At the ML model of the study of adsorption in HSE06+D4 (starting from r2SCAN's structures) level, the (110) surface of Mo2SiTc (Fm-3m) shows an adsorption energy E_ads of CH₃ calculated using HSE06 with the D4 dispersion correction of 0.02 eV. At the ML-hybrid DFT (HSE06) level, amorphous Si–Ti–Y–O–N (20.8 at.% Si, 12.1 at.% Ti, 4.9 at.% Y, 39.8 at.% O and 22.4 at.% N) (remark: a learned potential made the glass) shows a predicted Eg including tail states of 3.16 eV. According to ML-r2SCAN+rVV10, amorphous Hf–Ta–Zr–O (20.7 at.% Hf, 8.6 at.% Ta, 2.6 at.% Zr and 68.1 at.% O) (remark: a learned potential made the glass) has a Young's modulus E of 135 GPa. At the ML-DFT (r2SCAN) level, Ra₄GdAmNb₂O₁₂ (Fm-3m) shows an enthalpy of formation of -3.21 eV atom⁻¹.